rhombohedral Bi1 Cd3 Ga1 Se6 (No. 146), antisite Bi on the Ga sublattice, in the growth that favours it most; ML-r2SCAN with HSE06 band edges (remark: further charges may be stable); formation energy for E_F in the middle of the band gap: 0.48 eV
tetragonal Hf3 N6 Ta1 Ti3 (No. 127); ML-PBEsol+SOC; bulk resistivity at room temperature: 31.0 micro-ohm cm
V₂AlC(0001)/ZnSiO₃(100); ML-r2SCAN+rVV10 with HSE06 band edges (remark: this method failed a lab check); φ_Bn: 0.78 eV
monolayer BiOI contacted by NiSi₂(111); ML-r2SCAN+rVV10 with HSE06 band edges (remark: this method failed a lab check); φ_Bn: -0.25 eV
rhombohedral Al1 Mn7 (No. 166), (011̄2) face; ML-r²SCAN; specific surface energy: 1.71 J/m2
Fm-3m Th(111) on R-3m B6As(01-12); ML-r2SCAN+rVV10 (remark: this method failed a lab check); work per unit area to separate the interface into two free surfaces: 3.47 J/m2
SrGeO₃ on top of GaN; ML-r2SCAN with hybrid band edges (remark: a learned potential made the glass; this method failed a lab check); CBM of SrGeO₃ relative to GaN: 1.34 eV
amorphous Ag40K27S33; ML-r2SCAN+rVV10 (remark: a learned potential made the glass); formation energy E_f: -0.50 eV atom⁻¹
TaNi12Ge3 (P2/m); ML-r²SCAN; plasma frequency: 2.11 eV
trigonal Be1 Cd1 F6 Ni1 (No. 149); ML-HSE; electronic contribution to the dielectric constant: 2.25
Al alloyed with Se (T = 900 K); ML-r²SCAN; free energy of solute segregation to grain boundaries: -0.87 eV
B₂O₃(011̄1) (trigonal boria type)–Ni(001) interface; ML-r2SCAN+rVV10 with HSE06 band edges; φ_Bn: 3.30 eV